Estimates, from a fitted model

# ML-estimated band gap [eV]; ML-estimated enthalpy of formation from the elements [eV/atom]
BaLu₂SiS₆ = 3.13, -1.91
KBaSiO₃F = 6.65, -3.24
Sn₀.₉Ge₀.₁O = 1.76, -1.44
Na₂Zn₀.₁Mg₀.₉GaF₇ = 8.93, -3.24
Cs₄V₂S₇ = 1.67, -1.27
Cr₄Cs₁.₆K₀.₄O₁₃ [P2₁/c] = 1.90, -1.79
Mg₀.₉₁Ge₀.₀₉Se = 3.48, -1.39
Cu₃NbS₃.₈₆Se₀.₁₄ = 2.55, -0.71